At the ML model of the study of a defect (r2SCAN, against HSE06's band edges) level, I on S's site in Cd4OS3 in Pmn21 (remark: further charges may be stable) shows a defect's formation energy in mid-gap, under the growth that favours it of -0.15 eV.

At the ML-r2SCAN+rVV10 with HSE06 band edges level, a Se interstitial in In$_2$Al$_2$SiSe$_8$ in P2$_1$/c (in the growth that favours it most) (remark: further charges may be stable) shows a formation energy with Fermi level in mid gap of 0.90 eV.

At the ML-r2SCAN with HSE06 band edges level, Al on Zn's site in Zn8Se7S in F-43m (in the growth that favours it most) (remark: further charges may be stable) shows a formation energy with Fermi level in mid gap of -0.25 eV.

According to ML-r2SCAN with HSE06 band edges, a Rb monovacancy in K$_2$Rb$_2$OCl$_2$ in I4/mmm (in the growth that favours it most) (remark: further charges may be stable) has a formation energy with Fermi level in mid gap of 0.49 eV.

According to an ML model of the study of a defect (r2SCAN+rVV10, against HSE06's band edges), Ni at an interstitial site in PtTiSi in F$\bar{4}$3m (remark: further charges may be stable) has a defect's formation energy in mid-gap, under the growth that favours it of 2.22 eV.

At the ML-r2SCAN+rVV10 with HSE06 band edges level, In vacancy in BiIn2GaO6 in P21/m (in the growth that favours it most) (remark: further charges may be stable) shows a formation energy with Fermi level in mid gap of 2.36 eV.

According to ML-r2SCAN with HSE06 band edges, a Ga-for-Be substitution in SnBeAsP in Cc (in the growth that favours it most) (remark: further charges may be stable) has a formation energy with Fermi level in mid gap of 0.39 eV.

At the ML-r2SCAN+rVV10 with HSE06 band edges level, a Cr-for-Ga substitution in gallium antimonide (GaSb) in P6$_3$mc (in the growth that favours it most) (remark: further charges may be stable) shows a formation energy with Fermi level in mid gap of 1.23 eV.